Estimates, from a fitted model

Columns: ML-estimated forbidden gap [eV]; ML-estimated rigidity modulus [GPa]
Ca2Sr0.02Fe0.98OsO6: 1.20, 76
RbFePdO3: 1.27, 19.7
Fe8I2O11: 1.85, 35.9
Al0.969Pd0.051In1.96Ga1.02P4: 2.14, 40.4
Rb0.99K0.01Ta3Te2O12: 3.93, 43.6
RbNdSiS4: 3.58, 15.1
Sr2TiO3Cl2: 3.39, 28.9
Cr2Fe0.17Co0.83O4: 2.69, 75
RbNa2SbS4: 2.84, 8.3
Cd4N2I3: 2.08, 16.0
RuMoHC5O7: 3.08, 12.0
Ge0.08Zr0.935S2: 1.78, 24.9
Cs2CdGe3Te8: 1.13, 8.6
MgTl2Te4Sn: 0.73, 11.8
Cu0.55Ag0.4BTe1.92S0.08: 1.98, 30.2
Sr8AgH10O4: 2.88, 32.0
BaCdGeS4: 3.31, 17.6
As4Cu2Te7: 0.65, 18.1
K2CuSe4Sn: 1.49, 11.1
AgBeP: 0.95, 49.2
Cs2AgLaBr5.84F0.16: 4.16, 8.3
RbBi(WO4)2: 3.29, 35.7
Ag0.8Cu0.2LaZnTe3: 1.13, 19.9
Li2Yb2SnSe6: 1.44, 19.2